Machine-learning estimates (not calculations)

compound; symmetry; method; plasma frequency [eV]
Al8AuTi2; P4/mmm; ML-r2SCAN; 4.21
YPd5As2; Immm; ML-r2SCAN; 3.26
Al2Cu5Ge; I4/mmm; ML-r2SCAN; 7.14
Au2Ni7Sr3; R-3m; ML-r2SCAN; 2.50
AlAu6Ta; C2/m; ML-r2SCAN; 4.03
Al2Ca2Cu; Immm; ML-r2SCAN; 4.21
B6Fe8La3; Fmmm; ML-r2SCAN; 2.04
YGaZr; P3m1; ML-r2SCAN; 2.78
C4Ta3Zr; Pm-3m; ML-r2SCAN; 7.41
Be14Co11Mn2Ni2Pt7; P-1; ML-r2SCAN; 3.71
Ni2PtSi4; Pmmn; ML-r2SCAN; 5.16
C2Ni3; P63/mmc; ML-r2SCAN; 3.99